Within ML-r²SCAN, LaPt3Si (P4mm) is found to have a transverse speed of sound of 2.09 km s⁻¹.